Estimated by a model fitted to DFT

{"compound": "cadmium telluride (CdTe)", "system": "I dopant on a Te site next to the Cl interstitial", "method": "ML-predicted HSE06", "binding energy E_b for I_Te[+] + Cl_i[+] ⇌ (I_Te–Cl_i)[2+] (positive = bound) [eV]": -0.11}
{"compound": "sapphire (Al2O3)", "system": "Ca dopant on an Al site next to the F interstitial", "method": "estimated HSE06", "binding energy E_b for neutral pair from neutral constituents (positive = bound) [eV]": 1.33}
{"compound": "cubic diamond (C)", "system": "substitutional N dopant next to the Na interstitial", "method": "ML-predicted HSE06", "binding energy E_b for neutral pair from neutral constituents (positive = bound) [eV]": 3.41}
{"compound": "diamond-cubic Ge", "space_group": "Fd-3m", "system": "Mg on Ge's site next to P on Ge's site", "method": "ML-predicted HSE06", "binding energy E_b for Mg_Ge[2-] + P_Ge[+] ⇌ (Mg_Ge–P_Ge)[-] (positive = bound) [eV]": 1.09}
{"compound": "CuAu-I ordered InGaAs2", "space_group": "P-4m2", "system": "interstitial Cr next to interstitial Mn, an ordered alloy", "method": "ML-estimated HSE06", "binding energy E_b for Cr_i[+] + Mn_i[0] ⇌ (Cr_i–Mn_i)[+] (positive = bound) [eV]": 0.57}
{"compound": "tetragonal TiSrO3", "space_group": "I4/mcm", "system": "N dopant on an O site next to a S dopant on an O site", "method": "ML-estimated HSE06", "binding energy E_b for Fermi level at the host's own trapped hole's level (positive = bound) [eV]": -2.65}
{"compound": "cubic Y2O3", "space_group": "Ia-3", "system": "Ca dopant on an Y site next to a S dopant on an O site", "method": "surrogate HSE06", "binding energy E_b for neutral pair from neutral constituents (positive = bound) [eV]": 1.55}
{"compound": "4H-SiC", "system": "As dopant on a Si site next to a native Si interstitial", "method": "ML-estimated HSE06", "binding energy E_b for As_Si[+] + Si_i[2-] ⇌ (As_Si–Si_i)[-] (positive = bound) [eV]": 1.33}
{"compound": "wurtzite AlN", "space_group": "P63mc", "system": "B on Al's site next to interstitial Na", "method": "estimated HSE06", "binding energy E_b for B_Al[0] + Na_i[+] ⇌ (B_Al–Na_i)[+] (positive = bound) [eV]": 0.46}
{"compound": "bixbyite In2O3", "system": "Mg dopant on an In site next to a native O interstitial", "method": "surrogate HSE06", "binding energy E_b for neutral pair from neutral constituents (positive = bound) [eV]": 1.4}
{"compound": "α-quartz SiO2", "space_group": "P3221", "system": "Mg on Si's site next to Y on Si's site", "method": "ML-estimated HSE06", "binding energy E_b for Mg_Si[-] + Y_Si[-] ⇌ (Mg_Si–Y_Si)[2-] (positive = bound) [eV]": 0.15}
{"compound": "2H-MoS2", "space_group": "P63/mmc", "system": "Ba dopant on a Mo site next to a native Mo interstitial", "method": "ML-predicted HSE06", "binding energy E_b for p-type limit, E_F = E_v (positive = bound) [eV]": 1.12}
{"compound": "monoclinic HfO2", "space_group": "P21/c", "system": "La on Hf's site next to interstitial O", "method": "ML-estimated HSE06", "binding energy E_b for La_Hf[-] + O_i[2+] ⇌ (La_Hf–O_i)[+] (positive = bound) [eV]": 1.25}
{"compound": "Si", "system": "substitutional Pt dopant next to the N interstitial", "method": "surrogate HSE06", "binding energy E_b for p-type limit, E_F = E_v (positive = bound) [eV]": 0.87}
{"compound": "β-Ga2O3", "space_group": "C2/m", "system": "Al dopant on a Ga site next to a Te dopant on an O site", "method": "surrogate HSE06", "binding energy E_b for Al_Ga[0] + Te_O[4+] + 2 h⁺ ⇌ (Al_Ga–Te_O)[6+] (positive = bound) [eV]": 0.5}
{"compound": "HfSiO4", "space_group": "I41/amd", "system": "Cd on Hf's site next to Sb on Hf's site", "method": "ML-estimated HSE06", "binding energy E_b for neutral pair from neutral constituents (positive = bound) [eV]": 4.26}